| Formula | Symmetry | Case | Theory | Remark | Result |
|---|---|---|---|---|---|
| hexagonal PrPdTl | P-62m | - | ML-r2SCAN meta-GGA | 4f levels left out | estimated Eg 0.00 eV |
| amorphous Ta0.7La0.3O2.2–1L WSe2 interface | - | - | ML-r2SCAN with hybrid band edges | a learned potential made the glass; this method failed a lab check | conduction-edge offset (insulator minus the semiconductor) 1.09 eV |
| ZnAl2GeAs4 | I-42m | (102) surface | ML-r2SCAN+rVV10 | - | surface energy σ 0.92 J m⁻² |
| a-Al0.54Ti0.33Hf0.13O1.73 | - | - | ML-r2SCAN+rVV10 | a learned potential made the glass | volumetric mass density 4.49 g cm⁻³ |
| cubic Rb2WO3(SO3) | P2_13 | (1 1 0) facet | ML-r2SCAN meta-GGA | - | IP 5.83 eV |
| AgBiP2S6 | P-1 | N on S's site | ML-HSE06 hybrid DFT | further charges may be stable | acceptor ionization energy (0/-) 0.21 eV |
| trigonal Ra5Nb4O15 | P-3m1 | Ra vacancy (V(Ra)) diffusion, ion charge: 2, path: the easiest | ML-r2SCAN on a learned potential's paths | - | activation energy for migration 1.18 eV |
| monoclinic Tl3CrSn2Te6(2 0 1) surface | C2/m | - | an ML model of the study of adsorption in HSE06 (starting from r2SCAN's structures) | - | oxygen adsorption energy calculated with the HSE06 hybrid functional 1.27 eV |